crystal	symmetry	case	theory	remark	result
SrAsSe₃ in bilayer form	-	-	ML-r²SCAN+rVV10	this method failed a lab check	work of separation W_sep 0.272 J/m^2
VMn₂HF₇	P1̄	-	ML-DD-r²SCANH with spin-orbit coupling	-	predicted energy band gap 5.70 eV
Al0.375Ga0.625As0.8125Sb0.1875/Hg0.5Cd0.5S on GaAs(001)	-	-	ML-HSE06 + spin-orbit coupling	this method failed a lab check	valence band discontinuity ΔE_v (positive if higher in Al₀.₃₇₅Ga₀.₆₂₅As₀.₈₁₂₅Sb₀.₁₈₇₅) 0.96 eV
BaO	Fm3̄m	interstitial hydrogen (Hᵢ)	an ML model of the study of a defect (r²SCAN, against HSE06's band edges)	further charges may be stable	defect formation energy at mid-gap under the most favorable growth conditions 0.42 eV
Cs₃Ge₂Cl₉	P3m1	-	ML-r²SCAN+rVV10	-	conduction-band effective mass 0.76 m_0
GaAgSiS₄	I4̄	nickel substituting for gallium (Ni(Ga))	ML-HSE06	further charges may be stable	charge-state transition level (0/1-) referenced to the VBM 0.75 eV
amorphous In69Al13Sn9Au9 oxide	-	-	ML-r2SCAN	a learned potential made the glass	DC dielectric constant 15.4
hexagonal Co(0001)/GaF₃(101̄1) interface, coincidence cell 2	-	-	ML-r²SCAN+rVV10	this method failed a lab check	W_sep 1.16 J/m^2
HfC(100) contact on KBrO₃(112̄0)	-	-	ML-r²SCAN+rVV10 with HSE06 band edges	this method failed a lab check	E_c − E_F at the interface 1.38 eV
RbCaAlH6	F-43m	-	ML-r2SCAN	-	conduction-band effective mass 0.43 m_0
ScNb2AlB8	P6/mmm	(10-13) surface	an ML model of the study of adsorption in HSE06+D4 (starting from r²SCAN's structures)	-	HSE06+D4 adsorption energy of sulfur -2.70 eV
Ti₃ScAs₂	I4mm	neutral vacant arsenic site (Va(As)), As-rich limit	ML-r2SCAN	-	energy of formation 4.65 eV
Cr₂Ru₂Gd	Fddd	-	ML-r2SCAN	-	predicted energy band gap 0.00 eV
AlSb(110) contacted by Zr₂Ni	-	-	ML-r²SCAN with HSE06 band edges	this method failed a lab check	E_c − E_F at the interface 0.78 eV
PdCoO₂(011̄2)/SrH₂(011) interface, coincidence cell 3	-	-	ML-r²SCAN+rVV10	this method failed a lab check	W_sep 1.57 J/m^2
Ru	P6₃/mmc	single tin impurity atom	ML-r2SCAN	-	enthalpy of solution from the pure element 0.83 eV
P63/mmc Lu(10-11) on P63mc InN(0001)A	-	-	ML-r²SCAN+rVV10	this method failed a lab check	W_sep 4.37 J/m^2
SrMnF6	Fm-3m	-	ML-r²SCAN+U+rVV10	-	heat of formation -3.25 eV atom⁻¹
Cu₇Br₆	R3̄m	(0001)-oriented surface	ML-r2SCAN	-	DFT-r2SCAN adsorption energy of atomic sulfur 0.60 eV
In₀.₅₆₂₅Ga₀.₄₃₇₅As₀.₀₆₂₅Sb₀.₉₃₇₅/In₀.₈₇₅Ga₀.₁₂₅As₀.₅P₀.₅ heterojunction, strained to In₀.₂₅Al₀.₇₅Sb (001)	-	-	ML-HSE06 + spin-orbit coupling	this method failed a lab check	valence band discontinuity ΔE_v (positive if higher in In₀.₅₆₂₅Ga₀.₄₃₇₅As₀.₀₆₂₅Sb₀.₉₃₇₅) 0.51 eV
a-Ca₀.₉Ba₀.₁O₁.₀₅Sc₀.₂₆/1L MoSe₂ interface	-	-	ML-r²SCAN with hybrid band edges	a learned potential made the glass; this method failed a lab check	ΔE_c (Ca₀.₉Ba₀.₁O₁.₀₅Sc₀.₂₆ minus MoSe₂) 2.69 eV
CdAl₄Pa₆Sr₃O₂₅	P3̄m1	-	ML-r2SCAN	-	conduction-band effective mass 15.1 m_0
AlBiAg₂S₄	Pmn2₁	-	ML-r2SCAN	-	m_h 0.99 m_0
Cr₃Fe₂SiPt₄	P4/mmm	neutral vacant silicon site (Va(Si)), Si-rich limit	ML-r2SCAN	-	energy of formation 1.76 eV
GaIn3Sb4	P-43m	In vacancy	ML-r²SCAN+rVV10 with HSE06 band edges	further charges may be stable	charge-state transition level (0/1-) referenced to the VBM 0.11 eV
Ga₅Au₂Ba	Immm	-	ML-r2SCAN	-	plasma frequency 4.98 eV
amorphous 36.6Al₂O₃·28.6La₂O₃·13.4B₂O₃·21.4ZrO₂	-	-	ML-r²SCAN+rVV10	a learned potential made the glass	density 4.59 g cm⁻³
NbCo2Ga on Si(001)	-	-	ML-r²SCAN with HSE06 band edges	this method failed a lab check	E_c − E_F at the interface 0.44 eV
AuPd₅Sc₆	Cmmm	-	ML-r2SCAN	-	predicted energy band gap 0.00 eV
amorphous Si₁₅Te₄₂Se₄₃	-	-	ML-HSE06	a learned potential made the glass	predicted energy gap excluding band tails 1.76 eV
Ba3VCo8	R3m	-	ML-r2SCAN	-	plasma frequency 2.20 eV
GaP/In₀.₁₈₇₅Al₀.₇₅Ga₀.₀₆₂₅P heterojunction, strained to GaAs (110)	-	-	ML-HSE06 + spin-orbit coupling	this method failed a lab check	valence band discontinuity ΔE_v (positive if higher in GaP) 0.48 eV